Estimates for ideal, clean interfaces

Crystal & Method & Remark & Work of separation [J/m²] \\
\hline
Zr$_5$Si$_3$(10$\bar{1}$0) [P6$_3$/mcm]/YPt$_2$(100) [Fd$\bar{3}$m] interface & estimated r2SCAN+rVV10 & - & 3.41 \\
CaSb$_2$O$_6$(10$\bar{1}$2) [P$\bar{3}$1m]/ZrO$_2$(001) [P4$_2$/nmc] interface & estimated r2SCAN+rVV10 & - & 1.75 \\
CdS(110) [F$\bar{4}$3m]/Rb$_2$O(111) [Fm$\bar{3}$m] interface & estimated r2SCAN+rVV10 & - & 0.39 \\
RuO$_2$(110) [P4$_2$/mnm]/Pt$_2$Si(112) [I4/mmm] interface & estimated r2SCAN+rVV10 & - & 1.85 \\
Pm-3m YZn(100) on Fm-3m Au(111) & estimated r2SCAN+rVV10 & - & 3.5 \\
MgB$_4$(100) [Pnma]/Bi$_2$Te$_3$(0001) [R$\bar{3}$m] interface & estimated r2SCAN+rVV10 & - & 0.49 \\
YPt$_2$(100) [Fd$\bar{3}$m]/Ru(10$\bar{1}$1) [P6$_3$/mmc] interface & estimated r2SCAN+rVV10 & - & 3.69 \\
P3221 SiO2(10-10) on P212121 Ag2GeO3(010) & estimated r2SCAN+rVV10 & - & 2.66 \\
Cu$_3$Al(021) [Pmmn]/MoS$_2$(0001) [P6$_3$/mmc] interface & estimated r2SCAN+rVV10 & this method failed a lab check: work of separation & 0.71 \\
Zr$_5$Si$_3$(10$\bar{1}$0) [P6$_3$/mcm]/LaGaO$_3$(001) [Pnma] interface & estimated r2SCAN+rVV10 & this method failed a lab check: work of separation & 2.95 \\
V$_3$B$_4$(001) [Immm]/TcP$_3$(100) [Pnma] interface & estimated r2SCAN+rVV10 & this method failed a lab check: work of separation & 3.35 \\
ScTe(10$\bar{1}$0) [P6$_3$/mmc]/CaZn$_2$P$_2$(0001) [P$\bar{3}$m1] interface & estimated r2SCAN+rVV10 & this method failed a lab check: work of separation & 0.29 \\
Fm-3m ThP(100) on I-4 ZnIn2Se4(100) & estimated r2SCAN+rVV10 & this method failed a lab check: work of separation & 1.04 \\
CdS(111)A [F$\bar{4}$3m]/Li$_3$As(0001) [P6$_3$/mmc] interface & estimated r2SCAN+rVV10 & - & 1.31 \\
MoSi$_2$(001) [I4/mmm]/Ta$_2$AlC(0001) [P6$_3$/mmc] interface & estimated r2SCAN+rVV10 & - & 4.85 \\
InOF(100) [Fddd]/ZnSiAs$_2$(110) [I$\bar{4}$2d] interface & estimated r2SCAN+rVV10 & - & 1.19 \\